Predictions of a model fitted to DFT for known or invented materials.

amorphous Co56Bi29W9Nb6 oxide; ML-r2SCAN (remark: a learned potential made the glass); ε(0) 19.2
a-Y0.54Si0.28Ti0.18O1.237N0.329; ML-HSE06 (remark: a learned potential made the glass); estimated E_g (with band tails) 3.72 eV
film of Sb (0001) on Al2O3 (0001) (corundum type); ML-r2SCAN+rVV10 (remark: this method failed a lab check); work of separation 0.42 J/m2
a-Y0.7Sn0.3O1.2N0.3 on GaN; ML-r2SCAN with hybrid band edges (remark: a learned potential made the glass; this method failed a lab check); conduction band offset (Y0.7Sn0.3O1.2N0.3 relative to GaN) 0.21 eV
barium zinc tungstate in No. 14; ML-HSE06; enthalpy of formation -2.51 eV atom⁻¹
Na2Se (110) on an InAs (110) substrate, fit 3; ML-r2SCAN+rVV10 with HSE06 band edges; valence band lineup (Na2Se measured from InAs) -1.59 eV
GaAl8 in I4/mmm, neutral Ga vacancy, Ga-rich; ML-r2SCAN; formation enthalpy 0.52 eV
Sc6As3SeS2 in No. 12; ML-r2SCAN; estimated bandgap energy 0.00 eV
α-chromium, dilute solid solution of indium; ML-r2SCAN; solution enthalpy referenced to the pure solute element 1.23 eV
Mg7Pd2Ga2 in C2/m; ML-r2SCAN; bulk modulus K 63 GPa
PtS (101) contacted by TbHg (110); ML-r2SCAN+rVV10 with HSE06 band edges (remark: this method failed a lab check; 4f levels left out); E_c − E_F at the interface 0.61 eV
Al15Zn3Ga8Cu4 in No. 164, (0001) slab; ML-LDA; surface formation energy 0.76 J/m2